crystal & functional & unrelaxed W$_{sep}$ [J/m2] \\
\hline
Ti$_2$CCl$_2$/SnS$_2$ monolayer contact & ML-r²SCAN+rVV10 & 0.23 \\
Nb(110)/GaSe monolayer contact & ML-r²SCAN+rVV10 & 3.68 \\
VN(100)/WSe$_2$ monolayer contact & ML-r²SCAN+rVV10 & 0.53 \\
Cd(0001)/MoSi$_2$N$_4$ monolayer contact & ML-r²SCAN+rVV10 & 0.35 \\
monolayer SnSe on PtTe & ML-r²SCAN+rVV10 & 0.42 \\
NiTe$_2$/Sb$_2$Te$_3$ monolayer contact & ML-r²SCAN+rVV10 & 0.31 \\
monolayer ZrNCl on graphite & ML-r²SCAN+rVV10 & 0.29 \\
monolayer MoTe2 on Sb(01-12) & ML-r²SCAN+rVV10 & 0.37 \\